# Machine-learning estimates for materials that may not exist

FeSi3Ni10Pt3O18 [C2/m] by ML-r2SCAN+U -> minimum lattice thermal conductivity 1.5 W/(m K)